Machine-learning estimates, not calculations

According to ML-predicted r2SCAN+rVV10, Au(001)/YSi(111) (remark: this method has passed no lab check, and failed one on pairs that react) has a work of separation of 2.5 J/m².
According to ML-predicted r2SCAN+rVV10, RuAl(100)/CaO(100) (remark: this method failed a lab check: work of separation) has a work of separation of 1.74 J/m².
According to ML-predicted r2SCAN+rVV10, Fm-3m TiC(100) on P-62m CaAgAs(10-10) (remark: this method failed a lab check: work of separation) has a work of separation of 1.44 J/m².
According to ML-predicted r2SCAN+rVV10, Ti2N(111)/LaCd(110) has a work of separation of 2.51 J/m².
At the ML-predicted r2SCAN+rVV10 level, ZrTe(10-11)/trigonal SiO2(10-10) (remark: this method failed a lab check: work of separation) shows a work of separation of 2.81 J/m².
According to ML-predicted r2SCAN+rVV10, TiSi2(010) (Fddd)/hexagonal BN(0001) (remark: this method failed a lab check: work of separation) has a work of separation of 0.35 J/m².
According to ML-predicted r2SCAN+rVV10, ScRh3(110)/Ta(110) has a work of separation of 5.45 J/m².
At the ML-predicted r2SCAN+rVV10 level, CaAg(010)/Ta2C(0001) shows a work of separation of 2.09 J/m².
According to ML-predicted r2SCAN+rVV10, Pbcn V2C(010) on P63/mmc V2AlC(0001) has a work of separation of 5.18 J/m².
At the ML-predicted r2SCAN+rVV10 level, Hf3Al3C5(0001)/Ru2B3(10-10) shows a work of separation of 3.6 J/m².
At the ML-predicted r2SCAN+rVV10 level, ε-GaSe(0001)/BaBr2(001) shows a work of separation of 0.24 J/m².
According to ML-predicted r2SCAN+rVV10, MgAs4(101)/WO3(001) has a work of separation of 0.77 J/m².
According to ML-predicted r2SCAN+rVV10, Fm-3m KF(100) on P21/m HfSe3(101) has a work of separation of 0.23 J/m².
According to ML-predicted r2SCAN+rVV10, tetragonal MoO2(001)/Ca2Ge(011) (remark: this method failed a lab check: work of separation) has a work of separation of 2.05 J/m².
According to ML-predicted r2SCAN+rVV10, YCu5(0001)/PdSe2(001) (remark: this method failed a lab check: work of separation) has a work of separation of 1.96 J/m².
According to ML-predicted r2SCAN+rVV10, Ti(0001)/Mo3Al2C(100) has a work of separation of 5.28 J/m².
According to ML-predicted r2SCAN+rVV10, Pmmn TaNi3(001) on P4mm PbTiO3(100) (remark: this method failed a lab check: work of separation) has a work of separation of 1.86 J/m².
According to ML-predicted r2SCAN+rVV10, F-43m LiAlSi(100) on R-3m CuFeO2(01-12) has a work of separation of 1.64 J/m².
According to ML-predicted r2SCAN+rVV10, Er(10-10)/PdCoO2(01-15) has a work of separation of 4.84 J/m².
At the ML-predicted r2SCAN+rVV10 level, Cmc21 Rb2S3(010) on P42/nmc ZrO2(100) shows a work of separation of 0.68 J/m².
At the ML-predicted r2SCAN+rVV10 level, SrS(100)/CdUO4(010) shows a work of separation of 0.6 J/m².
At the ML-predicted r2SCAN+rVV10 level, NbPd3(112)/AgInSe2(101) (remark: this method failed a lab check: work of separation) shows a work of separation of 1.96 J/m².
According to ML-predicted r2SCAN+rVV10, P21212 Pd7Se4(100) on R-3 ZnSnF6(01-12) (remark: this method failed a lab check: work of separation) has a work of separation of 0.56 J/m².
At the ML-predicted r2SCAN+rVV10 level, Os(0001)/V2AlC(10-10) shows a work of separation of 3 J/m².